# Estimates from a network trained on simulations for materials that may not exist

Calculations on Sr8Ca4Al2Zn4In3 (No. 71) with ML-r2SCAN yield a resistivity ρ at 300 K of 103 μΩ-cm.

With ML-r2SCAN, we obtain for Ca2Ag2SeTeF2 (No. 99) an ε(0) of 17.3.

Calculations on Rh(111) deposited on corundum-type In2O3(01−12) with ML-r2SCAN+rVV10 with HSE06 band edges yield an electron barrier height of 0.12 eV.

Calculations on antisite Nb on the Cs sublattice in Cs3NbF8 (No. 186) with ML-HSE06 (remark: further charges may be stable) yield an E(0/1-) - E_VBM of 5.04 eV.

With ML-r2SCAN, we obtain for the (11-23) facet of C2N3 (No. 193) a surface formation energy of 0.04 J m⁻².

Calculations on the (2-11) surface of C34H28S2 (P-1) with ML-r2SCAN yield a surface formation energy of 0.03 J m⁻².

With ML-r2SCAN+rVV10, we obtain for melt-quenched amorphous (Al2O3)0.493(BaO)0.284(ZrO2)0.224 (remark: a learned potential made the glass) a dens. of 3.98 g/cm^3.

Calculations on the (001) facet of FrScO2 (No. 129) (from the bulk band edges) with ML-HSE06 yield an ionisation energy of 3.72 eV.

With ML-HSE06+SOC, we obtain for the Zn0.1875Cd0.8125S0.625Se0.375–GaAs heterointerface, (001) orientation, at the in-plane lattice constant of AlAs (remark: this method failed a lab check) a conduction band offset of GaAs with respect to Zn0.1875Cd0.8125S0.625Se0.375 of 0.49 eV.

With an ML model of the study of a defect (r2SCAN+rVV10, against HSE06's band edges), we obtain for F at an interstitial site in In5SnSb3Te (No. 1) (remark: further charges may be stable) an E_form (mid-gap Fermi level, growth conditions favoring the defect) of 0.84 eV.

With ML-r2SCAN, we obtain for Sr2ZnGe2O7 melilite a high-frequency relative permittivity of 3.05.

Calculations on TlCuSnP2Se6 (C2/c) with ML-HSE06 with spin-orbit coupling where it matters, averaged at 300 K yield an average effective mass of holes with the HSE06 hybrid functional of 1.30 m_0.